Crystal & Space group & Functional & Plasmonic FOM (−Re ε/Im ε) at 633 nm \\
\hline
SrRh$_3$Sn$_2$ intermetallic & P6/mmm & ML-r2SCAN & 0.4 \\
Y$_3$PdTi$_2$ intermetallic & P4/mmm & ML-r2SCAN & 0.2 \\
Ir6In5B2 & P-62m & ML-r2SCAN & 0.1 \\
Au$_7$Zr$_2$ intermetallic & P-31m & ML-r2SCAN & 0.2 \\
Ba2Ir12Si7 & P-6 & ML-r2SCAN & 0.0 \\
IrPdCuGa intermetallic & F-43m & ML-r2SCAN & 0.2 \\
HgAl4 & P-1 & ML-r2SCAN & 1.3 \\
Ca$_2$PdAu$_3$Al$_4$ intermetallic & P-4m2 & ML-r2SCAN & 1.0 \\
PtGa$_2$Si$_2$Ge$_2$ & C2/m & ML-r2SCAN & 0.0 \\
titanium thallium antimonide (Ti$_6$TlSb) & Amm2 & ML-r2SCAN & 0.0 \\
titanium iridium silicide (Ti$_8$IrSi$_2$) & C2/m & ML-r2SCAN & 0.0 \\
Nd$_2$Ga$_2$Co$_2$BiH & P4/nmm & ML-r2SCAN & 0.0 \\
SmRh$_2$ intermetallic & Fd-3m & ML-r2SCAN & 0.5 \\
CrRhIr$_2$ intermetallic & P4/mmm & ML-r2SCAN & 0.1 \\
Pa4Zn6NiMo5Au8 & P-3m1 & ML-r2SCAN & 0.1 \\
Zr$_6$SiGe$_8$Pd$_9$Pt$_5$ & R-3m & ML-r2SCAN & 0.0 \\
OIn$_4$Cu$_2$ & Cmmm & ML-r2SCAN & 0.6 \\
LaMg$_6$Ga$_4$ intermetallic & P-6m2 & ML-r2SCAN & 0.3 \\
VPt4Al & Cmmm & ML-r2SCAN & 0.1 \\
Ti$_3$RhBi$_8$ intermetallic & P-4m2 & ML-r2SCAN & 0.0 \\
BaAu$_2$ZnNi intermetallic & I-4m2 & ML-r2SCAN & 0.3 \\
calcium gold gallium oxide (Ca$_4$AuGaO) & Cmcm & ML-r2SCAN & 0.2 \\
Sc$_3$Ag$_2$Ga intermetallic & P4/mmm & ML-r2SCAN & 0.2 \\
YAgGa intermetallic & Imm2 & ML-r2SCAN & 0.3 \\
Pd6Ag2BIn & R-3 & ML-r2SCAN & 0.4 \\
zirconium bismuth arsenide (Zr$_5$BiAs$_2$) & I4/mcm & ML-r2SCAN & 0.1 \\
Hf$_2$TiCu intermetallic & P4/mmm & ML-r2SCAN & 0.3 \\
Au$_2$Pd$_2$Hf intermetallic & P-6m2 & ML-r2SCAN & 0.0 \\
MgZnIn intermetallic & P6$_3$/mmc & ML-r2SCAN & 1.7 \\
scandium platinum antimonide (Sc$_2$Pt$_8$Sb) & Amm2 & ML-r2SCAN & 0.1 \\
WPd$_6$Au$_5$ intermetallic & Immm & ML-r2SCAN & 0.3 \\
CePt$_{11}$Ga intermetallic & C2/m & ML-r2SCAN & 0.4 \\